{"compound": "Co2SiSO3", "space_group": "I-42d", "method": "ML-DFT (r2SCAN)", "ion-clamped dielectric constant": 4.43}